Machine-learning estimates, not calculations

| Compound | Space group | System | Theory | Remark | +1/-1 ionization level above the VBM [eV] |
|---|---|---|---|---|---|
| 3C-SiC | F-43m | H atom at an interstitial site beside Sn substituting for Si | surrogate HSE06 | shallow levels aren't counted | 1.78 |